Properties predicted by machine learning for real and hypothetical materials

amorphous Ga21Si4Te75
functional: ML-r2SCAN+D3
remark: a learned potential made the glass
estimated gap without tail states: 1.0 eV

Ge3MoN3 [P-3m1], neutral N vacancy, N-rich
functional: ML-DFT (r2SCAN)
defect formation energy: 1.4 eV

CdAg on amorphous HfSiO4
functional: ML-DFT (r2SCAN)
remark: a learned potential made the glass
unrelaxed work of separation: 0.3 J/m²

C18H32CdN6O8 [C2], In_O defect
functional: ML-DD-RSH-CAM
remark: further charges may be stable
transition level above valence band (+1/0): 4.7 eV

ZrPdIn6 [P4/mmm]
functional: ML-DFT (r2SCAN)
estimated band gap: 0.0 eV

Ru2ZnGe [Fm-3m]
functional: ML-DFT (r2SCAN)
estimated band gap: 0.0 eV

GaAs/In0.25Al0.75As0.4375Sb0.5625 heterostructure, coherently strained to (001)-oriented InP
functional: ML-HSE06+SOC
remark: this method failed a lab check
hole barrier from the first layer into the second: -0.1 eV

Ca3Si [Cmcm]
functional: ML-DFT (r2SCAN)
shear modulus: 20 GPa